| compound | symmetry | functional | result |
|---|---|---|---|
| orthorhombic NpGdTe₄ | Imm2 | ML-r2SCAN meta-GGA | predicted VBM–CBM gap 0.00 eV |
| monoclinic Be₃MgTe₄ | C2 | ML-r2SCAN+rVV10 | shear modulus 30.1 GPa |